Estimated by a model fitted to DFT

A nearest-neighbor pair of interstitial O and an extra, interstitial Cu atom in monoclinic HfO2 was studied in surrogate HSE06 (remark: shallow levels aren't counted), where its location of ε(+3/+2) above the valence band edge equals 0.64 eV.

Within ML-DFT-HSE06, vanadium in an interstitial position neighboring Li in an interstitial position in 4H-carborundum is found to have a binding energy (positive if they attract) (Li_i(+1) + vanadium_i(-1) → Li_i–vanadium_i(0)) of 1.52 eV.

In in place of one Al atom next to Mo in place of one Al atom in α-Al2O3 was studied in ML-estimated HSE06 (remark: shallow levels aren't counted), where its location of ε(+1/0) above the valence band edge equals 4.36 eV.

Within ML-predicted HSE06, Ge on Si's site next to interstitial N in α-quartz SiO2 is found to have a binding energy for all-neutral constituents of 0.12 eV.